Estimated by a model fitted to DFT

According to estimated HSE06, magnesium replacing a zinc atom next to nitrogen substituting for oxygen in wurtzite ZnO has a binding energy (positive if they attract) (between neutral defects) of 0.01 eV.

At the estimated HSE06 level, an extra H atom between lattice sites and one Cl atom in place of a host N atom on neighbouring sites in wurtzite GaN shows a binding energy associated with Cl_N(+2) + H_i(+1) → Cl_N–H_i(+3) of -0.79 eV.